Estimated by a model fitted to DFT

* monoclinic HfO2 in P21/c, single As atom replacing O adjacent to Sc at a site normally held by Hf: ML-predicted HSE06 association energy for As_O(+7) + Sc_Hf(-1) → As_O–Sc_Hf(+6) 2.25 eV
* 4H-SiC, As_Si-K_i pair: ML-HSE06 (remark: shallow levels aren't counted) ε(+2/0) measured down from the conduction band edge 0.35 eV